ML-r²SCAN with HSE06 band edges gives LaTe on 6H-SiC(000-1) (remark: this method failed a lab check) an electron barrier of 2.4 eV.
ML-r²SCAN with HSE06 band edges predicts that Pd3Sn on InAlP2(001) (remark: this method failed a lab check) has an electron barrier of 1.2 eV.
ML-r²SCAN with HSE06 band edges gives Zr5Pb3 on Si(111) (remark: this method failed a lab check) an electron barrier of 0.3 eV.
ML-r²SCAN with HSE06 band edges predicts that CuZn on ZnO(000-1) (remark: this method failed a lab check) has an electron barrier of 0.1 eV.
ML-r²SCAN with HSE06 band edges gives ZrW2 on AlP(110) (remark: this method failed a lab check) an electron barrier of 0.5 eV.
ML-r²SCAN with HSE06 band edges gives Ni3Sn4 on β-Ga2O3(-201) (remark: this method failed a lab check) an electron barrier of 0.7 eV.
ML-r²SCAN with HSE06 band edges gives MoN on SiGe(110) (remark: this method failed a lab check) an electron barrier of 0.7 eV.
ML-r²SCAN with HSE06 band edges gives ErH2 on AlGaN2(000-1) (remark: this method failed a lab check; 4f levels left out) an electron barrier of 1.3 eV.
ML-r²SCAN with HSE06 band edges predicts that YRh2 on AlN(10-10) (remark: this method failed a lab check) has an electron barrier of 3.0 eV.
ML-r²SCAN with HSE06 band edges gives GdSi2 on Ge(110) (remark: this method failed a lab check; 4f levels left out) an electron barrier of 0.6 eV.
ML-r²SCAN with HSE06 band edges predicts that ZrSi2 on AlGaN2(0001) (remark: this method failed a lab check) has an electron barrier of 1.1 eV.
ML-r²SCAN with HSE06 band edges predicts that NbB on ZnO(000-1) (remark: this method failed a lab check) has an electron barrier of 0.0 eV.
ML-r²SCAN with HSE06 band edges predicts that NiAs on Ga2AsP(001) (remark: this method failed a lab check) has an electron barrier of 1.2 eV.
ML-r²SCAN with HSE06 band edges gives YGa6 on Si(110) (remark: this method failed a lab check) an electron barrier of 0.5 eV.
ML-r²SCAN with HSE06 band edges predicts that PtSn on CdZnTe2(001) (remark: this method failed a lab check) has an electron barrier of 0.7 eV.
ML-r²SCAN with HSE06 band edges gives PdCoO2 on ZnO(10-10) (remark: this method failed a lab check) an electron barrier of 1.2 eV.